1. Li(110)/ScAl3(110) interface: ML-r²SCAN+rVV10 CPD -0.78 eV
2. Ti2C(100)/Sb(0001) interface: ML-r²SCAN+rVV10 CPD -0.40 eV
3. tetragonal YSi2(103)/Sb(0001) interface: ML-r²SCAN+rVV10 CPD 0.08 eV
4. Ni3P(110)/BaAg2(011) interface: ML-r²SCAN+rVV10 CPD 2.56 eV
5. Ag2F(01-11)/Zr3Al3C5(0001) interface: ML-r²SCAN+rVV10 CPD 1.79 eV
6. TiTe2(0001)/TiAl(110) interface: ML-r²SCAN+rVV10 CPD 0.85 eV
7. Zr5Te6(10-11)/SrGa4(112) interface: ML-r²SCAN+rVV10 CPD 0.01 eV
8. tetragonal YSi2(001)/Hf2Ge(112) interface, fit 3: ML-r²SCAN+rVV10 CPD 0.85 eV
9. Pm-3m Pd3Sn(111) on Pm-3m Ba3SnO(100): ML-r²SCAN+rVV10 CPD 1.96 eV
10. Ni3Sn4(001)/LaCu2(0001) interface: ML-r²SCAN+rVV10 CPD 0.21 eV
11. Fe(111)/CoAl(110) interface: ML-r²SCAN+rVV10 CPD -1.09 eV
12. Pt(100)/LaRh2(100) interface: ML-r²SCAN+rVV10 CPD 2.22 eV